Ca$_{2}$F$_{18}$Zn$_{7}$ (P$\bar{1}$) was studied in ML-r²SCAN, where its formation energy equals -2.9 eV per atom.
CaMn$_{3}$O$_{12}$P$_{2}$ (P$\bar{3}$1m) was studied in ML-GW (G0W0@r²SCAN), where its predicted band gap equals 2.3 eV.
NbPdTa$_{3}$ (P$\bar{1}$) was studied in ML-r²SCAN, where its predicted band gap equals 0.0 eV.
Br$_{8}$CdNa$_{3}$Rb$_{3}$ (R$\bar{3}$m) was studied in ML-r²SCAN+rVV10, where its electron effective mass equals 0.5 electron masses.